Estimates for ideal, clean interfaces

Cu3Sn(001) (Pmmn)/Sr2Nb5O9(001) (P4/mmm) junction by ML-predicted r2SCAN+rVV10 → work of separation 1.24 J/m²
AgScSe2(0001) (P-3m1)/Nd2O2S(0001) (P-3m1) junction by ML-predicted r2SCAN+rVV10 → work of separation 1.04 J/m²
V(111) (Im-3m)/Co(111) (Fm-3m) junction by ML-predicted r2SCAN+rVV10 → work of separation 4.68 J/m²
P21 HfZrO4(001) [ferroelectric hafnia (100)] on Pnnm OsP2(010) by ML-predicted r2SCAN+rVV10 → work of separation 1.29 J/m²
CoPt(101) (P4/mmm)/Bi2Se3(0001) (R-3m) junction by ML-predicted r2SCAN+rVV10 (remark: this method failed a lab check: work of separation) → work of separation 1.16 J/m²
Nb3Te(100) (Pm-3n)/ZrB12(100) (Fm-3m) junction by ML-predicted r2SCAN+rVV10 → work of separation 4.95 J/m²
Fdd2 Y3Ge5(011) on Pm-3m AuZn(100) by ML-predicted r2SCAN+rVV10 → work of separation 1.95 J/m²
Fe(110) deposited on TiSi(001) by ML-predicted r2SCAN+rVV10 (remark: this method has passed no lab check, and failed one on pairs that react) → work of separation 3.95 J/m²
ZrSiS(001) (P4/nmm)/Pd2B(010) (Pnnm) junction by ML-predicted r2SCAN+rVV10 → work of separation 1.18 J/m²
CrB4(100) (Pnnm)/Ru(0001) (P63/mmc) junction by ML-predicted r2SCAN+rVV10 → work of separation 5 J/m²
P-62m Pd2Ge(10-10) on Immm V3B4(001) by ML-predicted r2SCAN+rVV10 → work of separation 3.89 J/m²
VB(010) (Cmcm)/K2UO4(001) (I4/mmm) junction by ML-predicted r2SCAN+rVV10 (remark: this method failed a lab check: work of separation) → work of separation 1.34 J/m²